Surrogate-model predictions

P63/mcm Hf5Ge3 (0001) on top of P63/mmc Ti2AlN (0001) by surrogate r2SCAN+rVV10 → separation work 4.13 J/m²
P6/mmm ZrB2 (0001) on top of Fm-3m Ag (110) by surrogate r2SCAN+rVV10 → separation work 2.87 J/m²